| compound | space group | system | method | remark | result |
|---|---|---|---|---|---|
| KSbB2O6 | Cc | K migration by the interstitial mechanism, charge: 1, path: the easiest | ML-HSE06 on a learned potential's paths | - | migration barrier 0.53 eV |
| Mg2Pd6Cr | C2/m | - | ML-r2SCAN meta-GGA | - | plasma frequency 3.08 eV |
| Ru(0001)–BaF2(111) interface | - | - | ML-r2SCAN+rVV10 with HSE06 band edges | - | electron barrier 3.39 eV |
| CaY2BeO5 | P2_1/c | - | ML-r2SCAN meta-GGA | - | hole mass 2.08 m_e |
| Al0.63Hf0.2Ta0.17O1.77 glass | - | - | ML-r2SCAN meta-GGA | a learned potential made the glass | static dielectric constant 12.4 |
| Sc2O2S | P6_3/mmc | Vac_{S} | ML-DD-RSH-CAM | further charges may be stable | transition level above valence band (+1/0) 2.77 eV |
| a-SiO2/a-HfO2 interface with Ti–Rb oxide interlayer (cation ratio 75:25) | - | - | ML-r2SCAN meta-GGA | a learned potential made the glass; this method failed a lab check; the HfO2 is largely crystalline | threshold shift -0.692 V |
| Al11Ga3CuAu4 | Imm2 | (110) slab | ML-r2SCAN meta-GGA | - | work function 4.41 eV |
| Ta6Ti6MnRu2W2 | Cmmm | - | ML-DFT (PBEsol) | - | phonon-limited resistivity at 300 K 29.8 μΩ cm |
| W3Pt7 | C2/m | (11-2) slab | ML-r2SCAN meta-GGA | - | work function 5.31 eV |
| Ba4Sb2SiS11 | Cmc2_1 | H_{i}, in the growth that favours it most | ML-r2SCAN+rVV10 with HSE06 band edges | further charges may be stable | formation energy with Fermi level in mid gap 1.02 eV |
| GeSi7C8 | F-43m | (100) surface | an ML model of the study of adsorption in HSE06+D4 (starting from r2SCAN's structures) | - | adsorption energy of OH by HSE06+D4 -1.44 eV |